Fr<sub>4</sub>Co<sub>2</sub>Sb<sub>3</sub>H<sub>3</sub> (P-1); ML-HSE06+D3; predicted energy band gap: 1.53 eV
Fm-3m LaP(100)/P6<sub>3</sub>/mmc WSe<sub>2</sub>(0001) heterojunction, lattice match 2; ML-r2SCAN+rVV10 with HSE06 band edges; valence-band offset (LaP minus WSe<sub>2</sub>): 0.93 eV
Ba<sub>2</sub>SnTe<sub>2</sub>Se<sub>2</sub>(001) surface (P2<sub>1</sub>/m), from the bulk band edges; ML-HSE06; VBM depth below vacuum: 3.96 eV
BMoO4F (P21/c), (010) surface; ML-r2SCAN; surface energy γ: 0.16 J m⁻²
Co<sub>6</sub>Fe<sub>68</sub>Nb<sub>26</sub> glass; ML-r2SCAN (remark: a learned potential made the glass); formation energy per atom (E<sub>form</sub>): 0.14 eV per atom
La<sub>3</sub>Mg<sub>3</sub>Pt<sub>8</sub>Rh<sub>8</sub>(201) surface (P-4m2); ML-r2SCAN; vacuum work function: 4.08 eV
Ca<sub>3</sub>MoO<sub>6</sub>(01-12) surface (R-3), from the bulk band edges; ML-HSE06; VBM depth below vacuum: 5.77 eV
La<sub>2</sub>TiO<sub>5</sub> (Cmc2<sub>1</sub>), T/K = 300; ML-r2SCAN; isotope-pure lattice thermal conductivity (LTC): 2.37 W/(m·K)
Fm-3m TaN(100) on P2<sub>1</sub>/c LaVO<sub>4</sub>(010); ML-r2SCAN+rVV10 (remark: this method failed a lab check); separation work: 1.39 J m⁻²
Pd<sub>6</sub>Au<sub>5</sub>Ga(011) surface (Immm); ML-r2SCAN; vacuum work function: 4.95 eV
TlMgBr<sub>3</sub> (Pnma), neutral magnesium vacancy (V<sub>Mg</sub>), under magnesium-rich conditions; ML-r2SCAN+rVV10; ΔE<sub>f</sub>: 6.32 eV
C (P6<sub>3</sub>/mmc), Mn in dilute solid solution; ML-r2SCAN+rVV10; heat of solution with respect to the pure elemental solute: 5.04 eV
largely disordered La3Pt on amorphous HfO2; ML-r2SCAN (remark: a learned potential made the glass; this method failed a lab check); WF_eff: 3.32 eV
CaLa3Mn2TiNbO12 (P1); ML-r2SCAN+U; B<sub>0</sub>: 151 GPa
K2NiH4 (I4/mmm); ML-r2SCAN; ΔH<sub>f</sub>: -0.25 eV per atom
H impurity in Ir at T = 400 K; ML-r2SCAN; free energy of grain boundary segregation: -0.62 eV
Li<sub>2</sub>NbH<sub>4</sub> (Cmce); ML-r2SCAN; B<sub>0</sub>: 65 GPa
Au<sub>7</sub>Sn (C2/m); ML-r2SCAN; B<sub>0</sub>: 132 GPa
LiSn<sub>2</sub>(111) surface (Fd-3m); ML-r2SCAN; surface energy γ: 0.38 J m⁻²
amorphous Al0.6Sc0.4O1.5 on InAlAs2; ML-r2SCAN with hybrid band edges (remark: a learned potential made the glass; this method failed a lab check); conduction-band offset (Al<sub>0.6</sub>Sc<sub>0.4</sub>O<sub>1.5</sub> minus InAlAs<sub>2</sub>): 2.03 eV
SbAsTe<sub>3</sub> (R3m), indium at the arsenic position (In<sub>As</sub>); ML-r2SCAN with HSE06 band edges (remark: further charges may be stable); (0/1−) level relative to the valence band maximum: 0.12 eV
La3Sc8Ga3 (Immm); ML-r2SCAN; modulus of rigidity: 30.6 GPa
Ca<sub>2</sub>SiS<sub>4</sub> (Pnma), aluminum in an interstitial position (Al<sub>i</sub>), at the defect's most favorable μ limit; ML-r2SCAN with HSE06 band edges (remark: further charges may be stable); formation energy for E<sub>F</sub> in the middle of the band gap: 2.87 eV
KCo3O6 (Cmcm); ML-r2SCAN+U+rVV10; modulus of rigidity: 37.5 GPa